Surrogate-model predictions

Crystal	Space group	Case	Functional	Result
monoclinic HfO2	-	Ta on Hf's site next to interstitial C	ML-HSE06	pair binding energy (Ta_Hf(+1) + C_i(-2) → Ta_Hf–C_i(-1)) 1.18 eV
bixbyite In2O3	-	substitutional S on the O sublattice paired with a H atom at an interstitial site	ML-predicted HSE06	binding energy (positive if they attract) (S_O(+6) + H_i(+1) → S_O–H_i(+7)) -1.63 eV
α-quartz SiO2	-	one S atom in place of a host O atom adjacent to substitutional Ag on the Si site	surrogate HSE06	charge-conserving binding energy for Ag_Si(-3) + S_O(0) → Ag_Si–S_O(-3) 1.09 eV
β-Ga2O3	-	Al_Ga substitutional defect and interstitial Cu on neighbouring sites	estimated HSE06	binding energy associated with Al_Ga(0) + Cu_i(+2) → Al_Ga–Cu_i(+2) 0.02 eV
monoclinic ZrO2	P21/c	single Li atom replacing Zr as a nearest neighbour of Ca at a site normally held by Zr	estimated HSE06	binding energy (positive if they attract) (between neutral defects) 1.22 eV